Estimated by a model fitted to DFT

[ML-estimated r²SCAN+rVV10] film of B13C2(01-15) (R-3m) on SrPd5(11-21) (P6/mmm): work of separation = 3.4 J m⁻²
[ML-estimated r²SCAN+rVV10] Pb(001)/N-terminated Ta2N(0001) interface (remark: this method has passed no lab check, and failed one on pairs that react): work of separation = 0.8 J m⁻²